A fitted model's guesses for materials that may not exist

formula  symmetry  functional  E_f [eV per atom]
K₃IrI₂F₆  C2/m  ML-r²SCAN+rVV10  -2.08
PtAl₆Zn  I4/mmm  ML-r²SCAN  -0.25
Zr₂Cu₉Hg  P4/mmm  ML-r²SCAN  -0.06
CaPt₂Zn₄  I4/mmm  ML-r²SCAN  -0.58
Rb₃Al₂(AsO₄)₃  Pn-3  ML-r²SCAN  -2.08
AgGd₂O₆  I222  ML-r²SCAN  -2.05
Mg8NiGa2  C2/m  ML-r²SCAN  -0.09
Zn₂CuPtAu₁₂  P2₁/c  ML-r²SCAN  -0.08